ML-r²SCAN gives tetragonal In<sub>3</sub>Au<sub>3</sub>Pd<sub>2</sub>(001) surface (P4/mmm, no. 123) an E<sub>vac</sub> − E<sub>F</sub> of 4.65 eV.